Estimated by a model fitted to DFT

| formula | method | remark | result |
|---|---|---|---|
| RbHoO$_{2}$ (0001) [R$\bar{3}$m]/Bi$_{2}$O$_{2}$Se (101) [I4/mmm] | surrogate r²SCAN+rVV10 | - | work of interfacial separation 0.4 J m⁻² |
| P-6m2 ZrTe(10-10) on P-6m2 MoP(10-10) | surrogate r²SCAN+rVV10 | - | work of interfacial separation 0.6 J m⁻² |
| Li (100) [Im$\bar{3}$m]/Ta (110) [Im$\bar{3}$m] | surrogate r²SCAN+rVV10 | - | work of interfacial separation 2 J m⁻² |
| Rh (110) [Fm$\bar{3}$m]/Hf$_{3}$AlN (001) [Cmcm] | surrogate r²SCAN+rVV10 | - | work of interfacial separation 5.2 J m⁻² |
| Ta (110) [Im$\bar{3}$m]/LaInO$_{3}$ (100) [Pnma] | surrogate r²SCAN+rVV10 | this method failed a lab check: work of separation | work of interfacial separation 3.3 J m⁻² |
| Mo$_{3}$Ge (110) [Pm$\bar{3}$n]/Hf (0001) [P6$_{3}$/mmc] | surrogate r²SCAN+rVV10 | - | work of interfacial separation 4.5 J m⁻² |
| CoPt (001) [P4/mmm]/Ta$_{2}$B (101) [I4/mcm] | surrogate r²SCAN+rVV10 | - | work of interfacial separation 4.7 J m⁻² |
| PbBr$_{2}$ (100) [Pnma]/SiO$_{2}$ (001) [P4$_{1}$2$_{1}$2] | surrogate r²SCAN+rVV10 | - | work of interfacial separation 1.6 J m⁻² |
| Ga(010) on Ti5Si3(10−10) (Mn5Si3 structure) | surrogate r²SCAN+rVV10 | this method has passed no lab check, and failed one on pairs that react | work of separation (WoS) 2.5 J m⁻² |
| interface between Ag (111) and Si-terminated Mo$_{3}$Si (110) (A15 type) | surrogate r²SCAN+rVV10 | this method has passed no lab check, and failed one on pairs that react | work of separation (WoS) 2.3 J m⁻² |
| cubic ThN (111)/rhombohedral BaSnF₆ (11-20) | surrogate r²SCAN+rVV10 | this method failed a lab check: work of separation | work of interfacial separation 3.8 J m⁻² |
| Ru$_{4}$Si$_{3}$ (010) [Pnma]/TaN (11$\bar{2}$0) [P$\bar{6}$m2] | surrogate r²SCAN+rVV10 | - | work of interfacial separation 3.5 J m⁻² |
| P63/m Nb3Se4(10-10) on I-42d AgAlS2(101) | surrogate r²SCAN+rVV10 | this method failed a lab check: work of separation | work of interfacial separation 0.9 J m⁻² |
| HfSi (210) [Pnma]/Ta$_{2}$Te$_{3}$ (20$\bar{1}$) [C2/m] | surrogate r²SCAN+rVV10 | - | work of interfacial separation 0.7 J m⁻² |
| TaN (100) [Fm$\bar{3}$m]/HgIn (10$\bar{1}$4) [R$\bar{3}$m] | surrogate r²SCAN+rVV10 | - | work of interfacial separation 1.4 J m⁻² |
| Pa (110) [I4/mmm]/Co$_{2}$FeAl (100) [Fm$\bar{3}$m] | surrogate r²SCAN+rVV10 | - | work of interfacial separation 5.4 J m⁻² |
| TiC (100) [Fm$\bar{3}$m]/NaInS$_{2}$ (10$\bar{1}$1) [R$\bar{3}$m] | surrogate r²SCAN+rVV10 | this method failed a lab check: work of separation | work of interfacial separation 0.4 J m⁻² |
| Ti$_{3}$Al (0001) [P6$_{3}$/mmc]/Ba$_{3}$Nb$_{2}$O$_{8}$ (0001) [R$\bar{3}$m] | surrogate r²SCAN+rVV10 | this method failed a lab check: work of separation | work of interfacial separation 1.1 J m⁻² |
| NbGe$_{2}$ (0001) [P6$_{2}$22]/GaSe (0001) [P$\bar{6}$m2] | surrogate r²SCAN+rVV10 | this method failed a lab check: work of separation | work of interfacial separation 0.6 J m⁻² |
| FePt (101) [P4/mmm]/AlInN$_{2}$ (010) [Pmc2$_{1}$] [wurtzite (10-10)] | surrogate r²SCAN+rVV10 | this method failed a lab check: work of separation | work of interfacial separation 1.8 J m⁻² |
| Cu$_{15}$Si$_{4}$ (100) [I$\bar{4}$3d]/CaIr$_{2}$P$_{2}$ (10$\bar{1}$0) [P3$_{2}$21] | surrogate r²SCAN+rVV10 | this method failed a lab check: work of separation | work of interfacial separation 2.1 J m⁻² |
| Fm-3m Rh(110) on Cmcm FeAl6(100) | surrogate r²SCAN+rVV10 | - | work of interfacial separation 5.2 J m⁻² |
| Mo$_{2}$B (101) [I4/mcm]/GeTe (11$\bar{2}$0) [R3m] | surrogate r²SCAN+rVV10 | this method failed a lab check: work of separation | work of interfacial separation 2.7 J m⁻² |
| TaB$_{2}$ (10$\bar{1}$1) [P6/mmm]/Fe$_{3}$O$_{4}$ (110) [Fd$\bar{3}$m] | surrogate r²SCAN+rVV10 | - | work of interfacial separation 2.6 J m⁻² |
| Sn (110) [I4$_{1}$/amd]/ScGe (010) [Cmcm] | surrogate r²SCAN+rVV10 | - | work of interfacial separation 1.4 J m⁻² |
| Cmcm ZrSi2(010) on Pm-3m TmTl(110) | surrogate r²SCAN+rVV10 | - | work of interfacial separation 2.6 J m⁻² |
| K$_{2}$Pt (111) [Fm$\bar{3}$m]/NaMgAs (101) [P4/nmm] | surrogate r²SCAN+rVV10 | - | work of interfacial separation 0.7 J m⁻² |
| Cmcm Nb2B3(111) on Fm-3m Ca(111) | surrogate r²SCAN+rVV10 | - | work of interfacial separation 2.3 J m⁻² |
| P4/nmm LaOBr(001) on I-4 ZnAl2Te4(100) | surrogate r²SCAN+rVV10 | - | work of interfacial separation 0.2 J m⁻² |
| TiC (100) [Fm$\bar{3}$m]/TiAl$_{3}$ (001) [I4/mmm] | surrogate r²SCAN+rVV10 | - | work of interfacial separation 2.9 J m⁻² |
| NiSi$_{2}$ (110) [Fm$\bar{3}$m]/TiAl (001) [P4/mmm] | surrogate r²SCAN+rVV10 | - | work of interfacial separation 4.1 J m⁻² |
| InP (111)A [F$\bar{4}$3m]/Li$_{3}$P (10$\bar{1}$0) [P6$_{3}$/mmc] | surrogate r²SCAN+rVV10 | - | work of interfacial separation 1.2 J m⁻² |